Crystal  Functional  Remark  Result
junction between Al0.125Ga0.875P and In0.25Ga0.75P, coherently strained to (001)-oriented InP  ML-HSE06 + SOC  this method failed a lab check  ΔE_v (Al0.125Ga0.875P relative to In0.25Ga0.75P) 0.04 eV
junction between Zn0.9375Cd0.0625Te and gallium antimonide, coherently strained to (110)-oriented InAs  ML-HSE06 + SOC  this method failed a lab check  ΔE_v (Zn0.9375Cd0.0625Te relative to GaSb) -0.79 eV
junction between gallium nitride and Mg0.375Zn0.625O, coherently strained to (0001)-oriented GaN  ML-HSE06 + SOC  this method failed a lab check  ΔE_v (GaN relative to Mg0.375Zn0.625O) 0.26 eV
junction between In0.0625Al0.9375P and In0.1875Al0.8125As, coherently strained to (001)-oriented InP  ML-HSE06 + SOC  this method failed a lab check  ΔE_v (In0.0625Al0.9375P relative to In0.1875Al0.8125As) -0.24 eV